These calculated values have been blurred a little, so none is exact

crystal & space group & system & method & remark & result \\
\hline
monoclinic gallium sesquioxide & - & In$_{Ga}$-Li$_{Ga}$ associate & approximate HSE06 & - & pairing energy (isolated defects minus complex) for neutral pair from neutral constituents 0.52 eV \\
baddeleyite-type hafnium(IV) oxide & - & Al$_{Hf}$-Sr$_{Hf}$ associate & approximate HSE06 & the host may rearrange around Al_Hf–Sr_Hf(0); the host may rearrange around Al_Hf–Sr_Hf(-1) & (-/0) acceptor level above the valence band 0.44 eV \\
bixbyite scandium sesquioxide & - & migration of the Ca interstitial, q=+2 & approximate HSE06 & - & energy barrier for three-dimensional migration 2.18 eV \\
zinc-blende aluminium arsenide & - & C$_{As}$-v$_{As}$ associate & approximate HSE06 & - & pairing energy (isolated defects minus complex) for neutral pair from neutral constituents 2.07 eV \\
wurtzite gallium mononitride & P6$_{3}$mc & Li$_{Ga}$-F$_{i}$ associate & approximate HSE06 & Li_Ga–F_i(+1) can rearrange into a lower defect; Li_Ga–F_i can rearrange into a lower defect; F_i can rearrange into a lower defect & pairing energy (isolated defects minus complex) for Li$_{Ga}^{0}$ + F$_{i}^{+}$ ⇌ (Li$_{Ga}$–F$_{i}$)$^{+}$ 1.98 eV \\
β-Si3N4 & P63/m & C on N's site next to O on N's site & approximate HSE06 & C_N–O_N(-1) has rearranged away from the named sites; the host may rearrange around C_N–O_N(-1) & (-/0) acceptor level above the valence band 4.47 eV \\
tetragonal SrTiO3 & I4/mcm & vacancy of O next to a vacancy of O & approximate HSE06 & sensitive to the host's soft mode; the perfect host can distort, which the reference lacks; v_O–v_O(+4) may not be converged & pairing energy (isolated defects minus complex) for neutral pair from neutral constituents -0.28 eV \\
hafnium zirconate (HfZrO$_{4}$) & Pc & Ta$_{Hf}$-v$_{Zr}$ associate, an ordered alloy & approximate HSE06 & Ta_Hf–v_Zr can rearrange into a lower defect & (3-/-) transition level above the valence band 1.8 eV \\
bixbyite yttrium sesquioxide & - & N$_{O}$-H$_{i}$ associate & approximate HSE06 & the host may rearrange around N_O–H_i(+5); N_O–H_i(+5) may not be converged & (4+/5+) transition level above the valence band 0.9 eV \\
zircon-type ZrSiO$_{4}$ & - & v$_{Zr}$-H$_{i}$ associate & approximate HSE06 & - & pairing energy (isolated defects minus complex) for v$_{Zr}^{2-}$ + H$_{i}^{+}$ ⇌ (v$_{Zr}$–H$_{i}$)$^{-}$ 2.27 eV \\
monoclinic zirconium(IV) oxide & P2$_{1}$/c & Ga$_{Zr}$-Nb$_{Zr}$ associate & approximate HSE06 & - & pairing energy (isolated defects minus complex) for Ga$_{Zr}^{-}$ + Nb$_{Zr}^{0}$ ⇌ (Ga$_{Zr}$–Nb$_{Zr}$)$^{-}$ -0.27 eV \\
quartz (silicon(IV) oxide) & P3$_{2}$21 & C$_{O}$-Sn$_{Si}$ associate & approximate HSE06 & C_O–Sn_Si(-2) has rearranged away from the named sites & pairing energy (isolated defects minus complex) for C$_{O}^{2-}$ + Sn$_{Si}^{0}$ ⇌ (C$_{O}$–Sn$_{Si}$)$^{2-}$ 1.09 eV \\
h-boron nitride & - & Al$_{B}$-Si$_{B}$ associate & approximate HSE06 & - & pairing energy (isolated defects minus complex) for neutral pair from neutral constituents 0.96 eV \\
4H-carborundum & P6$_{3}$mc & Ga$_{Si}$-O$_{C}$ associate & approximate HSE06 & - & pairing energy (isolated defects minus complex) for neutral pair from neutral constituents 3.4 eV \\
BeO & P63mc & N migration by the vacancy mechanism, wurtzite, on O's site, paired with a vacancy of O, charge +1 & approximate r2SCAN & - & energy barrier for migration within the (0 0 1) plane 2.39 eV \\
α-quartz germanium(IV) oxide & - & migration of the N interstitial, q=+3 & approximate r2SCAN & - & E$_{mig}$ along [0 0 1] 1.55 eV \\
2H-tungsten(IV) sulfide & P6$_{3}$/mmc & Re$_{W}$-v$_{W}$ associate & approximate HSE06 & - & (2-/-) double acceptor level above the valence band 0.8 eV \\
alpha-aluminum(III) oxide & - & C$_{Al}$-C$_{O}$ associate & approximate HSE06 & a level of C_Al–C_O may be missing & pairing energy (isolated defects minus complex) for C$_{Al}^{+}$ + C$_{O}^{2+}$ ⇌ (C$_{Al}$–C$_{O}$)$^{3+}$ 4.12 eV \\
zinc-blende ZnSe & - & N$_{Se}$-v$_{Zn}$ associate & approximate HSE06 & the host may rearrange around N_Se–v_Zn(0); N_Se–v_Zn can rearrange into a lower defect & pairing energy (isolated defects minus complex) for neutral pair from neutral constituents 1.04 eV \\
diamond cubic elemental silicon & Fd-3m & Pt$_{Si}$-Sn$_{Si}$ associate & approximate HSE06 & - & pairing energy (isolated defects minus complex) for Pt$_{Si}^{0}$ + Sn$_{Si}^{0}$ ⇌ (Pt$_{Si}$–Sn$_{Si}$)$^{0}$ 0.4 eV \\
diamond (carbon) & - & Mg$_{C}$-Mg$_{C}$ associate & approximate HSE06 & - & pairing energy (isolated defects minus complex) for neutral pair from neutral constituents 2.93 eV \\
zinc-blende cadmium(II) telluride & F-43m & Ag$_{Cd}$-As$_{Te}$ associate & approximate HSE06 & - & pairing energy (isolated defects minus complex) for E$_{F}$ at the CBM -0.8 eV \\
indium gallium zinc oxide (InGaZnO$_{4}$) & P2/m & v$_{In}$ defect, an ordered alloy & approximate HSE06 & - & (3-/2-) triple acceptor level above the valence band 1.68 eV \\
magnesium monoxide (MgO) & Fm-3m & Al$_{Mg}$-Al$_{Mg}$ associate & approximate HSE06 & at or just beyond a band edge in HSE06 & (0/2+) transition level below the conduction band 0.05 eV \\
disilicon dinitride oxide (Si$_{2}$N$_{2}$O) & Cmc2$_{1}$ & N$_{O}$-N$_{O}$ associate & approximate HSE06 & - & pairing energy (isolated defects minus complex) for E$_{F}$ at the CBM -1 eV \\
hcp cobalt metal & - & migration of the C interstitial & approximate r2SCAN & - & energy barrier for migration within the (0 0 1) plane 1.28 eV \\
2H-WSe2 & P63/mmc & Re on W's site next to interstitial H & approximate HSE06 & the donor level of Re_W is probably too deep & pairing energy (isolated defects minus complex) for E$_{F}$ at the CBM 0.95 eV \\
CaF2 & Fm-3m & Al migration by the interstitial mechanism, fluorite-type, charge +1 & approximate r2SCAN & - & energy barrier for three-dimensional migration 1.28 eV \\
bixbyite diindium trioxide & - & Mg$_{In}$-N$_{O}$ associate & approximate HSE06 & the host may rearrange around Mg_In–N_O(+4) & pairing energy (isolated defects minus complex) for Mg$_{In}^{0}$ + N$_{O}^{4+}$ ⇌ (Mg$_{In}$–N$_{O}$)$^{4+}$ 2.48 eV \\
YF3 & Pnma & Be migration by the interstitial mechanism, orthorhombic, charge +2 & approximate r2SCAN & - & E$_{mig}$ along [0 1 0] 1.02 eV \\
rutile SnO2 & P42/mnm & Al on Sn's site next to In on Sn's site & approximate HSE06 & - & pairing energy (isolated defects minus complex) for E$_{F}$ at midgap -0.43 eV \\